Surrogate-model predictions

{"compound": "anatase TiO2", "system": "first-neighbour pair formed by the O_i defect and Cu at an interstitial site", "method": "surrogate HSE06", "Fermi-level-dependent binding energy at the conduction band's bottom [eV]": 0.49}
{"compound": "Hf0.5Zr0.5O2 in hafnia's polar orthorhombic form, with Hf and Zr in alternate (001) planes", "system": "complex of Cd on the Hf site and P in place of one Hf atom", "method": "ML-estimated HSE06", "binding energy associated with Cd_Hf(+2) + P_Hf(+1) → Cd_Hf–P_Hf(+3) [eV]": 0.62}
{"compound": "silicon", "system": "complex of the Co_i defect and N at an interstitial site at nearest-neighbour separation", "method": "ML-estimated HSE06", "binding energy, neutral complex from neutral partners [eV]": 1.79}
{"compound": "wurtzite BeO", "system": "Be vacancy in the first coordination shell of a single La atom replacing Be", "method": "surrogate HSE06", "neutral-state association energy [eV]": 8.78}